Approximate values from a learned model for materials that may not exist (not simulated directly)

| Crystal | Space group | System | Functional | Remark | Result |
|---|---|---|---|---|---|
| Cs2HgO2 | I4/mmm | - | ML-r²SCAN+rVV10 | - | hole mass 2.98 m_e |
| amorphous Mg64La25Si11 oxide | - | - | ML-r²SCAN+rVV10 | a learned potential made the glass | density 4.15 g/cm³ |
| AlTiSe₃ | #36 | - | ML-r²SCAN+rVV10 | - | predicted band gap 0.15 eV |
| PdH on AlP(001) | - | - | ML-r²SCAN with HSE06 band edges | this method failed a lab check | electron barrier 0.78 eV |
| SmRuCl3 | C2/m | - | ML-r²SCAN+rVV10 | 4f levels left out | predicted band gap 0.76 eV |
| Na₀.₅K₀.₅NbO₃/Bi₀.₅La₀.₅ScO₃ heterostructure, (001) orientation, at the in-plane lattice constant of Ba₀.₅Pb₀.₅Zr₀.₅Ti₀.₅O₃ | - | - | an ML model of a dielectric-dependent hybrid + SOC | this method failed a lab check | electron barrier from the first layer into the second 1.49 eV |
| Sc₄Cr₅MoO₂₄ | #78 | - | ML-HSE | - | predicted band gap 3.41 eV |
| GeO | Pca21 | Y on Ge's site | ML-HSE | further charges may be stable | transition level above valence band (0/-1) 1.93 eV |
| a-SiO₂/a-HfO₂ (oxide layer: 50% Ga + 50% U) | - | - | ML-r²SCAN | a learned potential made the glass; this method failed a lab check; the HfO2 is largely crystalline | threshold shift -0.028 V |
| amorphous Al₂S₃–GaP interface | - | - | ML-r²SCAN with hybrid band edges | a learned potential made the glass; this method failed a lab check | electron barrier 1.19 eV |
| Fm-3m MgO(100) on Fm-3m Cu(100) | - | - | ML-r²SCAN+rVV10 | this method failed a lab check | work of separation 0.96 J/m² |
| ZrNi₂Ga–O-terminated diamond(100) interface | - | - | ML-r²SCAN with HSE06 band edges | this method failed a lab check | electron barrier 3.33 eV |
| Sc₁₆Sb₈Se₉S₃ | #123 | neutral vacant Sc site, μ_Sc at the Sc-rich limit | ML-r²SCAN+rVV10 | - | formation energy 2.17 eV |
| BiGaO2 | P63/mmc | (11-20) surface | ML-r²SCAN | - | surface energy 0.76 J/m² |
| Ir | #225 | Ge as a dilute alloying solute | ML-r²SCAN | - | heat of solution from its element 0.46 eV |
| TlLuTe2 | R-3m | Nd on Lu's site, in the growth that favours it most | ML-r²SCAN+rVV10 with HSE06 band edges | further charges may be stable | formation energy with Fermi level in mid gap -0.01 eV |